Surrogate-model predictions for known or invented materials (not calculations):

When triclinic Al4TeAsSe3 (P-1) is calculated with ML-r2SCAN+rVV10, the hole mass is 1.5 m_e.